Estimates, from a fitted model

DyCl2 is characterized by an ML-estimated highest phonon frequency of 237 cm⁻¹.
K2CaCl4 datasheet
ML-estimated highest optical phonon frequency (typ.): 242 wavenumbers